Estimated by a model fitted to DFT

Crystal  Method  Remark  W_sep [J/m^2]
R-3m KPrO2(10-14) on I4/mmm BaO2(001)  surrogate r2SCAN+rVV10  -  0.98
BiOBr(001) (P4/nmm) with a LiC(112) (Immm) overlayer  surrogate r2SCAN+rVV10  -  0.35
P63/mmc Ti(10-10) on P6/mmm YCu5(11-21)  surrogate r2SCAN+rVV10  -  3.68
P63/mmc AuSn(0001) on Fd-3m C(111)  surrogate r2SCAN+rVV10  this method failed a lab check: work of separation  2.54
LaZn(111) (Pm-3m) with a PtCoO2(01-12) (R-3m) overlayer  surrogate r2SCAN+rVV10  -  2.87
V2MoO8(010) (Cmm2) with a Ga2O3(100) (C2/m) overlayer  surrogate r2SCAN+rVV10  -  0.95
CsAuCl3(001) (I4/mmm) with a CrSBr(001) (Pmmn) overlayer  surrogate r2SCAN+rVV10  -  0.15
InS(010) (Pnnm) with a CaMg2Sb2(0001) (P-3m1) overlayer  surrogate r2SCAN+rVV10  -  0.9
Ru(0001) (P63/mmc) with a Ni2Si(001) (Pnma) overlayer  surrogate r2SCAN+rVV10  -  4.58
rhombohedral trifluoride-structured AlF3(11−20) with a NiAl(110) overlayer  surrogate r2SCAN+rVV10  this method failed a lab check: a work of adhesion's change between two substrates  0.52
SiC(10−10) (4H type) with an Al(001) overlayer  surrogate r2SCAN+rVV10  this method failed its lab check  2.95
Pnma FeB(001) on Fm-3m Ir(111)  surrogate r2SCAN+rVV10  -  4.59